Machine-learning estimates, not calculations

Formula; Method; Remark; Work of separation [J/m²]
P63/mmc Be(10-10) on Pnma NiGe(001); surrogate r2SCAN+rVV10; -; 2.4
I4/mcm CuAl₂ (101)/I4/mmm K₂HgO₂ (001) interface; surrogate r2SCAN+rVV10; this method failed a lab check: work of separation; 0.6